ML-r2SCAN with HSE06's shift predicts that amorphous Ti61Si39 oxynitride with 48% N (remark: a learned potential made the glass; this method failed a lab check) has an estimated Tauc gap of 3.20 eV.